| formula | space group | functional | formation energy [eV per atom] |
|---|---|---|---|
| Cs2VSe3 | #63 | ML-r2SCAN+rVV10 | -1.27 |